These calculated values have been blurred a little, so none is exact.

We report the approximate DFT-HSE06 binding energy (positive if they attract) (between neutral defects) for F on O's site next to interstitial F in InGaZnO4 (P2/m, an ordered alloy) (remark: F_i can rearrange into a lower defect) as about 3.1 eV.
Estimated binding energy (positive if they attract) (between neutral defects) for Li on Ga's site next to interstitial F in wurtzite GaN (P63mc) (remark: Li_Ga–F_i(0) can rearrange into a lower defect; Li_Ga–F_i can rearrange into a lower defect; F_i can rearrange into a lower defect) (approximate DFT-HSE06): 2.71 eV.
If approximate DFT-HSE06 is used for Re_W-Cl_S in 2H-WS2 (remark: the donor level of Re_W is probably too deep), the resulting binding energy (positive if they attract) (between neutral defects) is 0.4 eV.
For the binding energy (positive if they attract) (between neutral defects) for V_Cd-I_Te in zinc-blende CdTe (F-43m), the approximate DFT-HSE06 value is about 1.7 eV.
The approximate DFT-HSE06 result for the binding energy (positive if they attract) (between neutral defects) of Li_i-Mg_Si in low quartz (SiO2) (remark: the host may rearrange around Mg_Si(0)) is about 6.9 eV.
Turning to O_i-H_i in ordered Hf0.5Zr0.5O2 (Pc, modeled as an ordered alloy), the approximate DFT-HSE06 binding energy (positive if they attract) (between neutral defects) amounts to about 2.91 eV.
According to approximate DFT-HSE06, the binding energy (positive if they attract) (between neutral defects) for V_O-V_O in monoclinic Ga2O3 equals about -0.2 eV.
The predicted binding energy (positive if they attract) (between neutral defects) for Ni_i-Ge_Si in Si-I (remark: Ge_Si–Ni_i(0) is lower with its parts further apart), using approximate DFT-HSE06, is about 0.13 eV.
Result for Sn_Ga-As_Ga in ZB GaAs, approximate DFT-HSE06 level, binding energy (positive if they attract) (between neutral defects): 0.09 eV.
For Ti on Mo's site next to a vacancy of Mo in 2H-MoS2 (P63/mmc), the binding energy (positive if they attract) (between neutral defects) expected from approximate DFT-HSE06 is 0.86 eV.
The binding energy (positive if they attract) (between neutral defects) for Sn_Zn-F_O in zincite (ZnO), according to approximate DFT-HSE06, is about 1.36 eV.
